# Surrogate-model predictions for known or invented materials (not calculations)

When tetragonal Sn4IrSc5 (P4/mmm, No. 123) is calculated with ML-r²SCAN, the universal anisotropy factor AU is 0.68.

We ran ML-r²SCAN on tetragonal Pt3AgMnTa3 (I4mm, No. 107) and found that its ε″(633 nm) is 23.3.

We ran ML-r²SCAN on Sc3Pd5 (Fdd2) and found that its absorptive part of the interband relative permittivity at 3 eV is 13.5.

We ran ML-r²SCAN+rVV10 with HSE06 band edges on Se vacancy in Mg5TeSe4 (I-4m2) (in the growth that favours it most) (remark: further charges may be stable) and found that its defect formation energy at the valence band maximum (q = +1) is 0.39 eV.

We ran ML-r²SCAN on In2Mo3S6 (P63/mmc) and found that its plasmonic figure of merit −ε′/ε″ at 633 nm is 0.01.

We ran ML-r²SCAN on monoclinic Ni2F4Sb (C2/m, No. 12) and found that its volume is 14.5 Å³ per atom.

When cubic WHf3N (Pm-3m, No. 221) is calculated with ML-r²SCAN, the D(EF) is 0.500 per eV per atom.

When monoclinic praseodymium arsenate (P21/c, No. 14) (at 300 K) is calculated with ML-r²SCAN, the lattice contribution to the thermal diffusivity is 1.36 mm²/s.

When La4InGe3 (Pmm2) is calculated with ML-r²SCAN, the bulk modulus is 62 GPa.

We ran ML-r²SCAN on tetragonal WIn4Th2Sr5N11 (P4/mmm, No. 123) and found that its D(EF) is 0.127 per eV per atom.

We ran ML-r²SCAN on rhombohedral LaHf3Sc4N8 (R-3m, No. 166) and found that its plasmonic figure of merit −ε′/ε″ at 633 nm is 1.54.

When monoclinic PtMnBr6 (C2/c, No. 15) is calculated with ML-r²SCAN+U+rVV10, the energy separation to the next valence band of the same spin is 0.002 eV.

We ran ML-r²SCAN+rVV10 on rhombohedral Bi4Ta (R-3m, No. 166) and found that its Debye velocity is 1.190 km s⁻¹.

We ran ML-r²SCAN shifted to the HSE06 gap on monoclinic B2Na2NpO4 (C2/m, No. 12) and found that its estimated optical absorption onset relative to Eg is 0.224 eV.

We ran ML-r²SCAN on hexagonal PdRhZr (P63/mmc, No. 194) and found that its minimum plasma energy ħω_p is 4.00 eV.

We ran ML-r²SCAN on Sr2Ge2As (C2/c) and found that its optical absorption per unit volume of a small spherical particle in water between 700 and 1350 nm is 5.47 μm²/μm³.

When orthorhombic AlCs5O4 (Pmmn, No. 59) is calculated with ML-r²SCAN, the energy separation between the two highest valence bands is 0.001 eV.

We ran ML-HSE06 on orthorhombic Ta3GaO9 (Pnma, No. 62) and found that its normal-incidence reflectance below the band gap is 0.125.

We ran ML-GGA-PBEsol on monoclinic Os3U3Sb4 (P2/c, No. 13) and found that its ferromagnetic stabilization energy relative to the lowest competing magnetic order is -6 meV per magnetic atom.

When hexagonal ordered In0.5Ga0.5Pd (P63/mmc, No. 194) is calculated with ML-r²SCAN, the absorptive part of the interband relative permittivity at 1.25 eV is 13.5.

We ran ML-r²SCAN on tetragonal CuCo2Cr (P4/mmm, No. 123) and found that its DOS at EF is 0.681 per eV per atom.

We ran ML-r²SCAN on rhombohedral ordered Sr0.75Ca0.25Cu2 (R3m, No. 160) and found that its reflectance at a wavelength of 450 nm is 49.6 %.

We ran ML-r²SCAN+rVV10 on tetragonal Sr7Nb2Te4MoAu5 (I4/mmm, No. 139) and found that its elastic stiffness constant C44 is 21.9 GPa.

When hexagonal ZnPt2RhY4 (P63/mmc, No. 194) is calculated with ML-r²SCAN, the dip position in the reflection spectrum is 445 nm.